Machine-learning estimates, not calculations

crystal; theory; remark; result
Fm-3m Ir2P(110) on P-62m Pd2Ge(10-10); ML-predicted r2SCAN+rVV10; -; work per unit area to separate the interface into two free surfaces 3.16 J/m2
film of Al(111) on MgGeN2(100); ML-predicted r2SCAN+rVV10; this method failed a lab check: work of separation; work per unit area to separate the interface into two free surfaces 1.92 J/m2
film of PrCd(110) on TaN(11-20) (P-62m); ML-predicted r2SCAN+rVV10; -; work per unit area to separate the interface into two free surfaces 2.46 J/m2
Ca(001) on a β-silicon nitride-structured Si3N4(10−10) substrate; ML-predicted r2SCAN+rVV10; this method failed its lab check; reversible work per unit area to separate the interface into two free surfaces 2.04 J/m2
Rh(001) on OsB2(110) (ruthenium diboride structure); ML-predicted r2SCAN+rVV10; this method has passed no lab check, and failed one on pairs that react; reversible work per unit area to separate the interface into two free surfaces 4.81 J/m2
film of MgCu2(111) on KErTe2(10-14); ML-predicted r2SCAN+rVV10; this method failed a lab check: work of separation; work per unit area to separate the interface into two free surfaces 1.2 J/m2
film of hexagonal C(0001) on In4Te3(010); ML-predicted r2SCAN+rVV10; this method failed a lab check: work of separation; work per unit area to separate the interface into two free surfaces 0.22 J/m2
F-43m AlSb(110) on C2/m Zn2V2O7(110); ML-predicted r2SCAN+rVV10; -; work per unit area to separate the interface into two free surfaces 1.01 J/m2
film of Ba3As14(010) on SrSnO3(001); ML-predicted r2SCAN+rVV10; -; work per unit area to separate the interface into two free surfaces 0.7 J/m2
film of PdCoO2(01-12) on RbO(011); ML-predicted r2SCAN+rVV10; this method failed a lab check: work of separation; work per unit area to separate the interface into two free surfaces 0.53 J/m2
Cmcm Zr3AlN(001) on P6/mmm YB2(10-11); ML-predicted r2SCAN+rVV10; -; work per unit area to separate the interface into two free surfaces 2.68 J/m2
P63/mmc Be(0001) on Pm-3m RuAl(110); ML-predicted r2SCAN+rVV10; -; work per unit area to separate the interface into two free surfaces 4.21 J/m2
Ag(111) on a N-terminated Ti3AlN(001) substrate; ML-predicted r2SCAN+rVV10; this method has passed no lab check, and failed one on pairs that react; reversible work per unit area to separate the interface into two free surfaces 1.96 J/m2
film of TiAlN2(001) [rock salt (100)] on RbHoSe2(10-11); ML-predicted r2SCAN+rVV10; this method failed a lab check: work of separation; work per unit area to separate the interface into two free surfaces 0.65 J/m2
film of ScAlO3(100) on c-BN(110); ML-predicted r2SCAN+rVV10; -; work per unit area to separate the interface into two free surfaces 2.06 J/m2
film of Nb5Si3(100) on LiI(111); ML-predicted r2SCAN+rVV10; this method failed a lab check: work of separation; work per unit area to separate the interface into two free surfaces 0.87 J/m2